{"compound": "amorphous B51Y44Ni5 oxide", "method": "ML-r2SCAN with HSE06's shift", "remark": "a learned potential made the glass; this method failed a lab check", "predicted optical gap E_opt from Tauc extrapolation [eV]": 5.37}
{"compound": "a-Te₆Ga₆₈S₂₆", "method": "ML-r2SCAN with HSE06's shift", "remark": "a learned potential made the glass; this method failed a lab check", "predicted optical gap E_opt from Tauc extrapolation [eV]": 0.92}
{"compound": "amorphous Y52O25La23 oxide", "method": "ML-r2SCAN with HSE06's shift", "remark": "a learned potential made the glass; this method failed a lab check", "predicted optical gap E_opt from Tauc extrapolation [eV]": 5.36}
{"compound": "amorphous 59.6HfO₂-12.3La₂O₃-23.4SiO₂-4.7Ta₂O₅ (mol%)", "method": "ML-r2SCAN with HSE06's shift", "remark": "a learned potential made the glass; this method failed a lab check", "predicted optical gap E_opt from Tauc extrapolation [eV]": 5.43}
{"compound": "a-Sc₄₁Sb₂₄Te₂₃Se₁₂", "method": "ML-r2SCAN with HSE06's shift", "remark": "a learned potential made the glass; this method failed a lab check", "predicted optical gap E_opt from Tauc extrapolation [eV]": 1.53}
{"compound": "amorphous 85SrO-15TiO₂ (mol%)", "method": "ML-r2SCAN with HSE06's shift", "remark": "a learned potential made the glass; this method failed a lab check", "predicted optical gap E_opt from Tauc extrapolation [eV]": 4.15}
{"compound": "amorphous 61.1TiO₂-19.4B₂O₃-19.4Al₂O₃ (mol%)", "method": "ML-r2SCAN with HSE06's shift", "remark": "a learned potential made the glass; this method failed a lab check", "predicted optical gap E_opt from Tauc extrapolation [eV]": 4.20}
{"compound": "amorphous 41.8In₂O₃-41.1SnO₂-17ZnO (mol%)", "method": "ML-r2SCAN with HSE06's shift", "remark": "a learned potential made the glass; this method failed a lab check", "predicted optical gap E_opt from Tauc extrapolation [eV]": 2.04}
{"compound": "amorphous 85.4SiO₂-8.1La₂O₃-6.5ZrO₂ (mol%)", "method": "ML-r2SCAN with HSE06's shift", "remark": "a learned potential made the glass; this method failed a lab check", "predicted optical gap E_opt from Tauc extrapolation [eV]": 6.23}
{"compound": "amorphous 79.5SiO₂-13.3La₂O₃-7.2B₂O₃ (mol%)", "method": "ML-r2SCAN with HSE06's shift", "remark": "a learned potential made the glass; this method failed a lab check", "predicted optical gap E_opt from Tauc extrapolation [eV]": 6.59}
{"compound": "a-Si31.8Zn3.9O57.9N6.4", "method": "ML-r2SCAN with HSE06's shift", "remark": "a learned potential made the glass; this method failed a lab check", "predicted optical gap E_opt from Tauc extrapolation [eV]": 5.50}
{"compound": "a-Ge₅₅Sb₁₅Te₂₀S₁₀", "method": "ML-r2SCAN with HSE06's shift", "remark": "a learned potential made the glass; this method failed a lab check", "predicted optical gap E_opt from Tauc extrapolation [eV]": 0.32}